Surrogate-model predictions

Crystal & Method & Remark & W_sep [J m⁻²] \\
\hline
film of CuAu(001) (P4/mmm) on ZnSe(100) (F4̄3m) & surrogate r2SCAN+rVV10 & this method failed a lab check: work of separation & 1.53 \\